crystal, space group, case, method, remark, result
Cs2SiB4O9, C2, -, ML-r2SCAN, -, heat of formation -2.7 eV per atom
PbTiO₃/Na₀.₅K₀.₅TaO₃ heterojunction on SrSnO₃(001), -, -, an ML model of a dielectric-dependent hybrid with spin–orbit coupling, this method failed a lab check, conduction band step from PbTiO₃ to K₀.₅Na₀.₅TaO₃ 0.3 eV
Hf₄C₂AuSe, P6̄m2, -, ML-r2SCAN, -, heat of formation -1.0 eV per atom
Zn0.0625Cd0.4375Mg0.5Se/Hg0.625Zn0.0625Cd0.3125Se on Zn0.6875Cd0.3125Te(110), -, -, ML-HSE06 with spin–orbit coupling, this method failed a lab check, valence band step from Hg₀.₆₂₅Zn₀.₀₆₂₅Cd₀.₃₁₂₅Se to Zn₀.₀₆₂₅Cd₀.₄₃₇₅Mg₀.₅Se -0.6 eV
TaTi₃NbMo₃C₄N₄, Pm3̄m, -, ML-r2SCAN, without LO-TO splitting, highest phonon wavenumber at q = 0 (without LO–TO splitting) 699 cm⁻¹
Sr₂La₂SmNbOsO₁₁, Pmm2, at 300 K, ML-r2SCAN, -, isotope-pure lattice thermal conductivity (LTC) 2.4 W/(m·K)
SrO, Fm-3m, Y on Sr's site, ML-r2SCAN with HSE06 band edges, further charges may be stable, (1+/0) charge transition level above the VBM 4.8 eV
Mn₂Ir₃Au₂, I4/mmm, -, ML-r2SCAN, -, predicted energy gap 0.0 eV
C₁₈H₁₇ClFNOTe, P2₁, -, ML-HSE06, -, predicted energy gap 3.6 eV
CuAl₃PN₅, C222₁, -, ML-r2SCAN, -, ε∞ (r2SCAN) 5.1
crystalline Ti3Cu on amorphous HfO2 with 7 O/nm² between them, -, -, ML-r2SCAN, a learned potential made the glass; this method failed a lab check, WF_eff 3.7 eV
La₂Mn₃ZnGe₄, P4₂/mcm, -, ML-r2SCAN, -, modulus of rigidity (G) 54 GPa
Cs₂TlAsF₆, Fm3̄m, -, ML-r2SCAN, -, high-frequency dielectric constant 3.1
TlBa2BiO6, P-31c, (11-20) surface, ML-r2SCAN, -, surface formation energy 0.8 J/m^2
YCuTeS, P2₁/c, N substituting for S (N_S), ML-r2SCAN with HSE06 band edges, further charges may be stable, (0/1−) charge transition level above the VBM 0.0 eV
β-Ga₁.₇₅In₀.₂₅O₃/β-Lu₂O₃ heterojunction on β-Ga₂O₃(001), -, -, an ML model of a dielectric-dependent hybrid with spin–orbit coupling, this method failed a lab check, valence band step from β-Lu₂O₃ to β-In₀.₂₅Ga₁.₇₅O₃ -0.6 eV